Estimated by a model fitted to DFT

Task: estimate the estimated r2SCAN+rVV10 result for PtSn2 (110) on top of CrSi2 (10-10) (remark: this method failed a lab check: work of separation).
Answer: work of separation per unit area 2.32 J/m^2